Q: What does ML-r2SCAN meta-GGA give for B2Sb3Br3O6 (I4/mmm)?
A: The hydrostatic bulk modulus is 24 GPa.

Task: estimate the ML-r2SCAN meta-GGA result for Ca4RhSi (C2/c, No. 15).
Answer: hydrostatic bulk modulus 33 GPa

Task: estimate the ML-r2SCAN meta-GGA result for NiCr5Se8 (P2/m).
Answer: hydrostatic bulk modulus 69 GPa

Task: estimate the ML-r2SCAN meta-GGA result for RbAlAs2O7 (P-1).
Answer: hydrostatic bulk modulus 56 GPa